At the ML-r2SCAN+rVV10 level, Sr15Sb9ClF4 [Pm] shows a lattice vibrational free energy at 100 K of 15.0 meV per atom.
At the ML-r2SCAN+U level, MgNi2Fe(PO4)3 [Imma] shows a lattice vibrational free energy at 100 K of 89.2 meV per atom.
At the ML-r²SCAN level, Rb8Ba8MnZn7F48 [P-3] shows a lattice vibrational free energy at 100 K of 35.2 meV per atom.
According to ML-r2SCAN+U, Tl2W3MoO12 [C2/m] has a lattice vibrational free energy at 100 K of 59.9 meV per atom.
At the ML-r2SCAN+rVV10 level, CaIn2Cu2SnTe6 [Pm-3m] shows a lattice vibrational free energy at 100 K of 5.7 meV per atom.
According to ML-r²SCAN, Sr3Si2O7 [Ima2] has a lattice vibrational free energy at 100 K of 72.3 meV per atom.
According to ML-r²SCAN, Ba3Ta2O8 [C2/c] has a lattice vibrational free energy at 100 K of 53.1 meV per atom.
According to ML-r²SCAN, CaBiGaLa2O7 [Cmm2] has a lattice vibrational free energy at 100 K of 49.6 meV per atom.
At the ML-r²SCAN level, CdTeO4 [P-31m] shows a lattice vibrational free energy at 100 K of 66.1 meV per atom.
At the ML-r²SCAN level, ZnPt3(SO4)6 [R3] shows a lattice vibrational free energy at 100 K of 92.1 meV per atom.
According to ML-r2SCAN+U+rVV10, Ge2WCl8 [P-1] has a lattice vibrational free energy at 100 K of 23.8 meV per atom.
At the ML-r²SCAN level, the rubidium bismuth tungsten oxide RbBiW2O8 [C2/c] shows a lattice vibrational free energy at 100 K of 59.7 meV per atom.
At the ML-r²SCAN level, Sr3ZrF10 [Cmcm] shows a lattice vibrational free energy at 100 K of 44.5 meV per atom.
According to ML-r2SCAN+rVV10, Sr3Te2Se [P-3m1] has a lattice vibrational free energy at 100 K of 11.5 meV per atom.
At the ML-r2SCAN+rVV10 level, the potassium manganese sulfide K2MnS2 [Ibam] shows a lattice vibrational free energy at 100 K of 25.2 meV per atom.
At the ML-r²SCAN level, Ba9GaSn12O31F7 [C2/m] shows a lattice vibrational free energy at 100 K of 54.8 meV per atom.